Machine-learning estimates, not calculations

ML-estimated HSE06 predicts that O at a site normally held by Al in the first coordination shell of the C_O substitutional defect in alpha-Al2O3 (remark: shallow levels aren't counted) has a -3/-5 level relative to the VBM of 6.47 eV.
surrogate HSE06 predicts that S occupying one O site directly beside Be at an interstitial site in alpha-quartz GeO2 (P3121) has a binding energy in the neutral charge state of 0.46 eV.
ML-predicted HSE06 predicts that one Mo atom in place of a host Zn atom as a nearest neighbour of a single S vacancy in cubic ZnS has a charge-conserving binding energy for Mo_Zn(+1) + v_S(+2) → Mo_Zn–v_S(+3) of -0.69 eV.
ML-HSE06 gives Ge on Ga's site next to W on Ga's site in CuAu-type InGaAs2 (an ordered alloy) a defect-pair binding energy for Ge_Ga(+1) + W_Ga(+1) → Ge_Ga–W_Ga(+2) of -0.27 eV.